Machine-learning estimates.

With ML-r2SCAN, we obtain for Cd₃BaO₄ (space group #65) a mh* of 0.97 m_e.
With ML-r²SCAN+rVV10, we obtain for Y2GeTe4 (space group Fd-3m) a mh* of 0.45 m_e.
With ML-r2SCAN, we obtain for ScYCS (space group #186) a mh* of 0.50 m_e.
With ML-r²SCAN+rVV10, we obtain for AlRb₃S₃ (space group #12) a mh* of 6.5 m_e.